Estimated by a model fitted to DFT

SrCuAs(0001) (P6₃/mmc) on CuGaS₂(110) (I4̄2d) by surrogate r2SCAN+rVV10 → ideal work of separation (W_sep) 0.77 J m⁻²
I4/mmm TaNi2(110) on I4/mmm Pt2Si(100) by surrogate r2SCAN+rVV10 → ideal work of separation (W_sep) 3.94 J m⁻²
Sc(0001) coating on Mo-terminated MoB₂(0001) by surrogate r2SCAN+rVV10 (remark: this method has passed no lab check, and failed one on pairs that react) → separation work 3.68 J m⁻²
Immm LiC(112) on Pnnm FeAs2(010) by surrogate r2SCAN+rVV10 → ideal work of separation (W_sep) 0.64 J m⁻²
YP(100) (Fm3̄m) on Nb₃B₄(001) (Immm) by surrogate r2SCAN+rVV10 → ideal work of separation (W_sep) 2.37 J m⁻²
Pr₂O₂Se(0001) (P3̄m1) on Na₂S(111) (Fm3̄m) by surrogate r2SCAN+rVV10 → ideal work of separation (W_sep) 0.37 J m⁻²
P21/c BaO2H2(001) on I-42d CuPN2(100) by surrogate r2SCAN+rVV10 → ideal work of separation (W_sep) 1.24 J m⁻²
TaP(001) (I4₁md) on K₂MgH₄(001) (I4/mmm) by surrogate r2SCAN+rVV10 (remark: this method failed a lab check: work of separation) → ideal work of separation (W_sep) 0.97 J m⁻²